Estimated by a model fitted to DFT

formula	symmetry	system	theory	remark	result
Si-I	-	Cr interstitial defect adjacent to a F interstitial defect	ML-DFT-HSE06	-	binding energy E_b (E_F = E_v + E_g/2, positive if bound) 0.59 eV
α-GaN	-	La on the Ga site adjacent to a N-on-Ga antisite	ML-estimated DFT-HSE06	shallow levels aren't counted	(+2/+1) charge transition level above the VBM 0.82 eV
4H-SiC	P63mc	Cl on C's site next to Ni on Si's site	surrogate DFT-HSE06	shallow levels aren't counted	(+1/0) charge transition level below the CBM 0.85 eV
LaAlO3	No. 167	In_i migration, rhombohedral, q = +3	ML-predicted DFT-r2SCAN	-	migration barrier 1.29 eV
Al2O3	No. 167	Cr_i migration, corundum, q = +2	ML-predicted DFT-r2SCAN	-	migration barrier 3.93 eV
MgO	No. 225	Se on the O site adjacent to a K interstitial defect	estimated DFT-HSE06	-	binding energy E_b (Se_O (q = +2) + K_i (q = +1) → (Se_O–K_i) (q = +3), positive if bound) -0.54 eV
zinc-blende GaSb	F-43m	Na on Ga's site next to a vacancy of Ga	estimated DFT-HSE06	shallow levels aren't counted	(0/−1) charge transition level above the VBM 0.07 eV
monoclinic ZrO2	No. 14	B on the Zr site adjacent to a Be interstitial defect	ML-estimated DFT-HSE06	-	binding energy E_b (B_Zr (q = -2) + Be_i (q = 0) → (B_Zr–Be_i) (q = -2), positive if bound) 2.09 eV
polar orthorhombic HfO2	No. 29	F on the O site adjacent to P on the Hf site	surrogate DFT-HSE06	shallow levels aren't counted	(+2/0) charge transition level above the VBM 4.07 eV
wurtzite ZnO	-	Al on the Zn site adjacent to N on the O site	surrogate DFT-HSE06	-	binding energy E_b (p-type limit, E_F = E_v, positive if bound) -1.44 eV
InGaZnO4	No. 10	Sc on the Ga site adjacent to Ti on the In site, alloy in an ordered configuration	estimated DFT-HSE06	-	binding energy E_b (Sc_Ga (q = 0) + Ti_In (q = +1) → (Sc_Ga–Ti_In) (q = +1), positive if bound) 0.1 eV
2H-WSe2	P63/mmc	N on Se's site next to interstitial C	estimated DFT-HSE06	-	binding energy E_b (E_F = E_v + E_g/2, positive if bound) 2.56 eV